formula  space group  method  low-frequency dielectric constant
BeSiO3  Aem2  ML-r2SCAN meta-GGA  4.91
NbTaAsPO8  I4_1md  ML-r2SCAN, with HSE06's ε∞  22.2